Estimates for ideal, clean interfaces

Au (111)/V3Si (111) | ML-predicted r2SCAN+rVV10 | work of separation: 3.47 J/m²
R-3m PdCoO2(01-12) on P63/mmc Ta3AlC2(0001) | ML-predicted r2SCAN+rVV10 | work of separation: 3.94 J/m²
fluorite-structured CoSi2 (110)–Ag (111) interface | ML-predicted r2SCAN+rVV10 (remark: this method has passed no lab check, and failed one on pairs that react) | work of separation: 2.3 J/m²
ScSe (100)/Cu2ZnSiTe4 (001) | ML-predicted r2SCAN+rVV10 (remark: this method failed a lab check: work of separation) | work of separation: 0.46 J/m²
Ag (110)/CuInSe2 (103) | ML-predicted r2SCAN+rVV10 (remark: this method failed a lab check: work of separation) | work of separation: 1.2 J/m²
TaN (10-10) (P-6m2)/PbSe (111) | ML-predicted r2SCAN+rVV10 (remark: this method failed a lab check: work of separation) | work of separation: 0.6 J/m²
Nb (111)/Li (110) | ML-predicted r2SCAN+rVV10 | work of separation: 1.97 J/m²
WN (0001)/NbAs (001) | ML-predicted r2SCAN+rVV10 | work of separation: 5.48 J/m²
FeB-structured ZrSi (210)–Cu (111) interface | ML-predicted r2SCAN+rVV10 (remark: this method has passed no lab check, and failed one on pairs that react) | work of separation: 2.85 J/m²
Ag (100)/YSe (100) | ML-predicted r2SCAN+rVV10 | work of separation: 1.27 J/m²
RuAl(110) on ZnO(11−20) (wurtzite structure) | ML-predicted r2SCAN+rVV10 (remark: this method failed a lab check: a work of adhesion's change between two substrates) | work of separation: 1.79 J/m²
ZrRh3 (110)/MgAl2O4 (100) | ML-predicted r2SCAN+rVV10 (remark: this method failed a lab check: work of separation) | work of separation: 2.7 J/m²
Cmcm YGe3(001) on P-3m1 Ti2O(0001) | ML-predicted r2SCAN+rVV10 | work of separation: 3.37 J/m²
TiH2 (101)/CoSn2 (110) | ML-predicted r2SCAN+rVV10 | work of separation: 1.49 J/m²
WC (10-11)/Pt3Ge (112) | ML-predicted r2SCAN+rVV10 | work of separation: 4.22 J/m²
Ni3S2 (01-12)/Zr3AlN (001) | ML-predicted r2SCAN+rVV10 | work of separation: 2.83 J/m²